Estimates, from a fitted model

For each compound: ML-estimated bandgap [eV]; ML-estimated high-frequency dielectric constant; ML-estimated isotropic shear modulus [GPa]; ML-estimated thermal conductivity k [W/(m K)]
In0.8Sb1.2Se0.15 | 0.40, 16, 19.2, 1.7
InBiTe | 0.34, 17, 15.3, 1.1
Fe0.9Mg0.1AsS | 0.25, 19, 97, 7.4
CdLaBrO2 | 3.78, 4.3, 31.5, 2.2
Ni(BiO3)2 | 1.14, 7.0, 60, 7.6
AlSiAgO4 | 4.51, 2.7, 31.3, 2.0
K2Cu6Si3Ge3Se15 | 1.87, 6.9, 19.5, 0.9
RbLa(SO4)2 | 7.49, 2.7, 25.8, 2.3
Cs4CaI6 | 5.27, 3.0, 5.9, 0.50
EuAs0.9P0.1O4 | 3.31, 3.4, 46.1, 5.2
Al0.8B0.2N | 5.91, 4.2, 136, 13
Ge2O3 | 3.73, 4.0, 28.9, 9
Na2CdGe2O6 | 3.86, 2.8, 28.6, 3.0
KRbZrS3 (space group Cmcm) | 2.42, 4.5, 14.7, 1.2
CoNb0.06Ta1.94O5.85N0.1 (space group P42/mnm) | 3.06, 5.0, 89, 3.2
MnFe3NiClO7 | 1.54, 5.2, 45.5, 4.7
Rb2Cd2W3O12 | 4.12, 3.2, 20.2, 1.2
TiNb3O6 | 0.46, 11, 84, 5.3
TmAgW3O11 | 3.29, 4.7, 39.7, 1.8
MoS0.05Se1.95 | 1.48, 13, 33.6, 26
Rb0.1Cs1.9TiCl6 | 2.51, 3.1, 6.8, 0.60
SrSb0.02Au1.98F12 | 2.89, 2.5, 8.5, 1.3
Co(BrO3)3 | 2.96, 3.8, 15.3, 2.1
Rb3Co7O12 | 1.24, 4.8, 37.6, 5.3
ZnSe0.1S0.9 | 3.36, 5.2, 32.6, 7.9
Tl8Pb4Bi19Se68Sb21 | 0.56, 21, 19.0, 0.56
O2PtRb2 | 2.05, 4.2, 28.5, 2.2
Si2.88Ge0.12N4 (space group P63/m) | 5.18, 4.0, 127, 45
Sb7.92S0.08I2O11 | 2.57, 5.4, 18.1, 1.3
Pb0.32Sr0.68Se | 1.71, 7.7, 26.1, 1.0
Ba3Mn2(LuO4)4 | 1.41, 4.6, 51, 1.7
CeEr0.2Eu0.8O3 | 3.12, 4.3, 58, 2.8